Estimates, from a fitted model

For each compound: ML-estimated band gap E_g [eV]; ML-estimated low-frequency dielectric constant; ML-estimated highest optical phonon frequency [cm⁻¹]; ML-estimated Debye temperature [K]; ML-estimated compression modulus [GPa]
Co(ClO3)2: 4.6 4.91 1208 270 23.1
InC0.08N0.92: 1.0 14.3 730 380 134
K2Se10W: 1.5 10.7 315 150 16.5
In0.1Ga0.9CuTe2: 1.3 12.1 212 220 49.5
InCuPSe4: 1.7 11.3 411 190 35.3
HfEuTiSeS4: 0.8 33.2 381 260 56
Li4Hg6Si3Te14: 1.0 17.4 432 140 29.1
In7Sb3P4: 0.57 15.2 315 240 59
Te3LaSbS6: 1.4 31.0 366 200 30.2
Li0.95N0.05Nb3Bi4O12: 3.1 72 856 320 85
Ga1.12Sb0.88Te0.3: 0.70 16.0 229 250 55
SrMg2Bi2: 0.44 15.8 223 230 36.5
Sn(CdS2)2: 2.2 12.5 347 230 48.6
Hg0.02Cd0.98Cl2: 5.9 7.8 232 180 23.8
Bi4Ti(SeO)4: 0.52 156 493 200 72
RbScTe2 (C2/c): 1.6 12.5 232 190 28.8
Al2In2Fe2O9: 2.4 13.5 769 570 191
La4Ti(SO)4: 1.4 29.6 580 330 88
Bi2Te0.06Se2.94: 0.39 98 175 180 40.3
SiGe3WO8: 2.7 8.4 1057 360 59
K2Rb4CI10: 2.9 6.5 399 99 9.5
CsPb1.9Pd0.1Br5: 2.9 20.6 169 110 12.9
VW2O4: 0.53 15.7 683 380 201
HgCd2Te3 (Cc): 0.64 13.3 156 150 40.5